Neural-network predictions for real and hypothetical materials (not simulated directly).

- BaVSe2S in Amm2, (113) surface: ML-r²SCAN+D4 work function 4.68 eV
- Cs6GaSb3 in P21/m: ML-HSE estimated band gap 1.14 eV